# Estimates from a network trained on simulations for possibly hypothetical materials (not calculations)

InY3Te6 in Pnnm, No. 58 | ML-r2SCAN+rVV10, averaged at 300 K | average hole effective mass: 0.5 m₀
C12H14CdCl2N2 in P21/c, No. 14 | ML-r2SCAN+rVV10 | effective mass of a hole (m*h): 4 m₀
TaHf9InO21 in P-1, No. 2 | ML-r2SCAN | effective mass of a hole (m*h): 5 m₀
C7H4ClFO in P21/c, No. 14 | ML-r2SCAN+rVV10 | effective mass of a hole (m*h): 6 m₀
Mn2(CO3)3 in P1 | ML-r2SCAN+U | effective mass of a hole (m*h): 7 m₀
LiSrAgGeS4 in I-4 | ML-r2SCAN, averaged at 300 K, over all directions | average hole effective mass: 0.7 m₀
Al2SrBr8 in C2/m | ML-r2SCAN+rVV10 | effective mass of a hole (m*h): 4 m₀
C2F6BiBr9OS in P-1, No. 2 | ML-r2SCAN+rVV10 | effective mass of a hole (m*h): 7 m₀
Sb2S3O12 in R-3, No. 148 | ML-r2SCAN | effective mass of a hole (m*h): 6 m₀
ZnCd2Te3 in Cc, No. 9 | ML-r2SCAN+rVV10 | effective mass of a hole (m*h): 0.6 m₀
PbCu2Fe3TlS7 in P1, No. 1 | ML-r2SCAN | effective mass of a hole (m*h): 3 m₀
MgB2Se4 in C2/c, No. 15 | ML-r2SCAN | effective mass of a hole (m*h): 0.8 m₀